Estimated by a model fitted to DFT

[ML-r2SCAN+rVV10] cubic La2O3(110) deposited on cubic AlP(110): work of interfacial separation = 1.97 J/m^2
[ML-r2SCAN+rVV10] cubic GaSb(100) deposited on orthorhombic LaOS(201): work of interfacial separation = 0.98 J/m^2
[ML-r2SCAN+rVV10] P63/mmc Zr2InN(0001) on Fd-3m NdPt2(111): work of interfacial separation = 3.51 J/m^2
[ML-r2SCAN+rVV10] Pnma Pt2Ge3(100) on Fd-3m LaMg2(111): work of interfacial separation = 2.99 J/m^2
[ML-r2SCAN+rVV10] tetragonal Zr5Te4(110) deposited on anti-ThCr2Si2-type La2BiO2(103): work of interfacial separation = 0.99 J/m^2
[ML-r2SCAN+rVV10] C15 MgCu2(100) deposited on face-centered cubic Ag(110): work of interfacial separation = 2.3 J/m^2
[ML-r2SCAN+rVV10] rhombohedral MoB2(10-11) deposited on hexagonal Nb2GaC(10-10): work of interfacial separation = 3.12 J/m^2
[ML-r2SCAN+rVV10] body-centered tetragonal In(001) deposited on hexagonal NdGa2(10-12): work of interfacial separation = 1.72 J/m^2
[ML-r2SCAN+rVV10] tetragonal Cu2ZnSiTe4(110) deposited on tetragonal CuGaTe2(110): work of interfacial separation = 0.66 J/m^2
[ML-r2SCAN+rVV10] cubic Y2Ti2O7(100) deposited on hexagonal BeO(11-20): work of interfacial separation = 0.95 J/m^2
[ML-r2SCAN+rVV10] Co(0001) coating on W-terminated tungsten carbide-structured WC(0001) (remark: this method has passed no lab check, and failed one on pairs that react): work of separation (WoS) = 5.42 J/m^2
[ML-r2SCAN+rVV10] cubic ScAl3(100) deposited on β′-TaRu(101): work of interfacial separation = 3.71 J/m^2